Estimated by a model fitted to DFT

With ML-predicted HSE06, we obtain for the nearest-neighbour configuration of the Na interstitial and one Ge atom in place of a host Zr atom in monoclinic ZrO2 (P21/c) an energy released by the reaction Ge_Zr(0) + Na_i(+1) → Ge_Zr–Na_i(+1) of 0.53 eV.
Calculations on substitutional F on the O sublattice paired with La substituting for Si in Si2N2O (Cmc21) with surrogate HSE06 yield a binding energy (positive if they attract) (Fermi level at the valence band's top) of 0.77 eV.
With estimated HSE06, we obtain for Au on the Si site paired with a Si vacancy carrying total charge -1 in SiC (3C) an energy barrier for diffusion (excluding formation) of 4.41 eV.
With estimated HSE06, we obtain for Cu on Ga's site next to Y on Ga's site in zinc-blende GaAs (remark: shallow levels aren't counted) an energy of the -1/-2 transition above the valence band top of 0.51 eV.
Calculations on a H_i interstitial beside interstitial Cu in monoclinic HfO2 (P21/c) with estimated HSE06 yield a binding energy (positive if they attract) (Cu_i(-1) + H_i(-1) → Cu_i–H_i(-2)) of 0.15 eV.
With surrogate HSE06, we obtain for interstitial Na paired with an O interstitial in 2H-WS2 a Fermi-level-dependent binding energy at the conduction band's bottom of 1.16 eV.
Calculations on the Cu_Al-Zn_Al pair in alpha-Al2O3 (R-3c) with ML-estimated HSE06 (remark: shallow levels aren't counted) yield a position of the +2/+1 level above the VBM of 0.18 eV.
Calculations on the 1NN complex of a single Ca atom replacing In with one Ca atom in place of a host In atom in c-In2O3 with surrogate HSE06 (remark: shallow levels aren't counted) yield a transition level for 0/-1 relative to the VBM of 1.18 eV.